Predictions of a model fitted to DFT for possibly hypothetical materials.

When largely disordered Sr on amorphous Al2O3 is calculated with ML-r2SCAN (remark: a learned potential made the glass; this method failed a lab check), the effective work function is 3.17 eV.

When a crystalline WYN2 gate on Al2O3 is calculated with ML-r2SCAN (remark: a learned potential made the glass; this method failed a lab check), the effective work function is 3.88 eV.

When La3Al on amorphous Al2O3 is calculated with ML-r2SCAN (remark: a learned potential made the glass; this method failed a lab check), the effective work function is 3.38 eV.

We ran ML-r2SCAN on a largely disordered AuTl gate on Al2O3, with 7 interfacial O atoms per nm² (remark: a learned potential made the glass; this method failed a lab check) and found that its effective work function is 5.63 eV.

When an AuSr gate on SiO2 is calculated with ML-r2SCAN (remark: a learned potential made the glass; this method failed a lab check), the effective work function is 2.94 eV.

When a Tc3Sr gate on Al2O3, with 4.5 interfacial O atoms per nm² is calculated with ML-r2SCAN (remark: a learned potential made the glass; this method failed a lab check), the effective work function is 3.35 eV.

When a Zr3W gate on ZrO2, with 7 interfacial O atoms per nm² is calculated with ML-r2SCAN (remark: a learned potential made the glass; this method failed a lab check), the effective work function is 3.59 eV.

When a V3Ni gate on SiO2 is calculated with ML-r2SCAN (remark: a learned potential made the glass; this method failed a lab check), the effective work function is 4.11 eV.

We ran ML-r2SCAN on a crystalline W3Rh gate on SiO2 (remark: a learned potential made the glass; this method failed a lab check) and found that its effective work function is 4.46 eV.

We ran ML-r2SCAN on a W3Os gate on ZrO2 (remark: a learned potential made the glass; this method failed a lab check) and found that its effective work function is 4.13 eV.

When Rh3W on amorphous HfO2 is calculated with ML-r2SCAN (remark: a learned potential made the glass; this method failed a lab check), the effective work function is 4.43 eV.

When crystalline V3TaN4 on amorphous HfO2 is calculated with ML-r2SCAN (remark: a learned potential made the glass; this method failed a lab check), the effective work function is 3.81 eV.

We ran ML-r2SCAN on a largely disordered Ca3Ir gate on Al2O3, with 4.5 interfacial O atoms per nm² (remark: a learned potential made the glass; this method failed a lab check) and found that its effective work function is 3.14 eV.

We ran ML-r2SCAN on RuPb on amorphous HfO2 (remark: a learned potential made the glass; this method failed a lab check) and found that its effective work function is 4.19 eV.

We ran ML-r2SCAN on crystalline Nb3TaN4 on amorphous HfO2 with 4.5 O/nm² between them (remark: a learned potential made the glass; this method failed a lab check) and found that its effective work function is 4.76 eV.

We ran ML-r2SCAN on a largely disordered RuSc gate on Al2O3, with 7 interfacial O atoms per nm² (remark: a learned potential made the glass; this method failed a lab check) and found that its effective work function is 3.67 eV.

When a crystalline TcW gate on HfSiO4 is calculated with ML-r2SCAN (remark: a learned potential made the glass; this method failed a lab check), the effective work function is 4.44 eV.

We ran ML-r2SCAN on a largely disordered LaW gate on HfO2, with 4.5 interfacial O atoms per nm² (remark: a learned potential made the glass; this method failed a lab check) and found that its effective work function is 3.28 eV.

When a PtAu gate on ZrO2 is calculated with ML-r2SCAN (remark: a learned potential made the glass; this method failed a lab check), the effective work function is 5.01 eV.

When an IrCo gate on ZrO2 is calculated with ML-r2SCAN (remark: a learned potential made the glass; this method failed a lab check), the effective work function is 4.72 eV.

When a PtNb gate on HfSiO4 is calculated with ML-r2SCAN (remark: a learned potential made the glass; this method failed a lab check), the effective work function is 4.38 eV.

We ran ML-r2SCAN on crystalline Nb3Ir on amorphous Al2O3 with 7 O/nm² between them (remark: a learned potential made the glass; this method failed a lab check) and found that its effective work function is 4.49 eV.

When an AlPd gate on HfO2 is calculated with ML-r2SCAN (remark: a learned potential made the glass; this method failed a lab check), the effective work function is 3.86 eV.

When a Ti3Hf gate on HfO2, with 7 interfacial O atoms per nm² is calculated with ML-r2SCAN (remark: a learned potential made the glass; this method failed a lab check), the effective work function is 3.57 eV.

We ran ML-r2SCAN on a crystalline TaVN2 gate on HfSiO4, with 4.5 interfacial O atoms per nm² (remark: a learned potential made the glass; this method failed a lab check) and found that its effective work function is 5.25 eV.

When a crystalline Mo3PtC4 gate on Al2O3 is calculated with ML-r2SCAN (remark: a learned potential made the glass; this method failed a lab check), the effective work function is 4.43 eV.

We ran ML-r2SCAN on a LaSb gate on SiO2 (remark: a learned potential made the glass; this method failed a lab check) and found that its effective work function is 3.13 eV.

We ran ML-r2SCAN on crystalline VW on amorphous HfO2 (remark: a learned potential made the glass; this method failed a lab check) and found that its effective work function is 3.94 eV.

We ran ML-r2SCAN on a Ta3V gate on HfO2 (remark: a learned potential made the glass; this method failed a lab check) and found that its effective work function is 3.74 eV.

We ran ML-r2SCAN on crystalline Mo3Tl on amorphous ZrO2 with 4.5 O/nm² between them (remark: a learned potential made the glass; this method failed a lab check) and found that its effective work function is 4.36 eV.

We ran ML-r2SCAN on a crystalline Hf3WN4 gate on HfSiO4, with 4.5 interfacial O atoms per nm² (remark: a learned potential made the glass; this method failed a lab check) and found that its effective work function is 4.42 eV.

When a crystalline Y3NbN4 gate on Al2O3, with 7 interfacial O atoms per nm² is calculated with ML-r2SCAN (remark: a learned potential made the glass; this method failed a lab check), the effective work function is 4.57 eV.